Machine-learning estimates, not calculations

β-gallium oxide, H–Lu defect pair (H_i–Lu_Ga) / estimated hybrid DFT (HSE06) / binding energy (positive if they attract) (Lu_Ga(0) + H_i(+1) → Lu_Ga–H_i(+1)): 0.1 eV
zinc-blende gallium arsenide in No. 216, Ni–H defect pair (Ni_i–H_i) / ML-predicted hybrid DFT (HSE06) (remark: shallow levels aren't counted) / transition level above valence band (+1/-1): 0.82 eV
zinc-blende AlAs in F-43m, Sr on Al's site next to a vacancy of As / surrogate hybrid DFT (HSE06) / binding energy (positive if they attract) (Fermi level at the conduction band's bottom): 0.98 eV
2H-molybdenum disulfide, Be–C defect pair (Be_i–C_S) / estimated hybrid DFT (HSE06) / binding energy (positive if they attract) (C_S(-1) + Be_i(+1) → C_S–Be_i(0)): 3.2 eV